Rough figures, taken from calculations and perturbed at random.

The approximate HSE06 (VASP, unrelaxed, k points: 2) prediction for the segregation energy from the bulk of phosphorus replacing silicon at site 1 (surrounded by 2 Ge and 2 Si) in atomic layer 1 of sample 2 of an amorphous Ti₀.₃₃(Si,Ge)0.67 contact on Si₀.₅Ge₀.₅ is -1.1 eV.
Based on approximate HSE06, the migration barrier (within the (0 0 1) plane) for hydrogen hopping between interstitial positions in hexagonal La₂O₃ (singly negative) is estimated at 1.55 eV.
If you need the segregation energy from the bulk for the Si/amorphous Ti₀.₅₀Si₀.₅₀ interface (sample 10) with Sn in place of Si at site 2 of layer 1 (neighboring atoms: 2 Ti and 2 Si), approximate HSE06 (VASP, unrelaxed) gives about -1.13 eV.
Here the top of the highest hop in which the guest moves for C migration by the vacancy mechanism in LiTaO3 (R3c, rhombohedral, on O's site, paired with a vacancy of O, charge 0) (remark: The lowest form's or the saddle's largest moves, in the smaller cell and then in HSE06, add up to over 0.8 Å, so HSE06's value is less sure) is given by approximate HSE06 as about 2.6 eV.
The solute-vacancy binding energy (positive if they attract) obtained with approximate r2SCAN for migration of the Pt_Rh–Va_Rh pair in fcc Rh is 0.11 eV.
Approximate r2SCAN+rVV10 with HSE06 band edges conduction offset (film less substrate) for tetragonal CaO₂(001) grown on hexagonal GaN(101̄0): 1.77 eV.
What does approximate HSE06 give for the metastable transition level below conduction band (+7/+6) of the carbon–hydrogen complex (C_O–Hᵢ) in monoclinic ZrO₂ (No. 14) (remark: C_O–H_i(+7) may not be converged)? 2.13 eV.
The approximate HSE06 value of the shift of the band offsets (In0.5Ga0.5As less InP) for aluminum substituted for gallium or indium at the interface between In₀.₅Ga₀.₅As and the InP(001) substrate (1.43×10¹⁴ per cm²) is about 0.00 eV.
